Machine-learning estimates, not calculations

Formula & Method & Remark & Work of separation [J/m2] \\
\hline
bcc Ta(110) on top of MAX-phase Zr$_2$InN(10$\bar{1}$0) & ML-r2SCAN+rVV10 & - & 2.1 \\
hexagonal SrCuAs(0001) on top of cubic CsF(100) & ML-r2SCAN+rVV10 & - & 0.74 \\
cubic HfRu(100) on top of rhombohedral Ni$_3$S$_2$(10$\bar{1}$1) & ML-r2SCAN+rVV10 & - & 3.5 \\
P63/mmc Be(0001) on P3121 AlPO4(0001) & ML-r2SCAN+rVV10 & this method failed a lab check: work of separation & 0.88 \\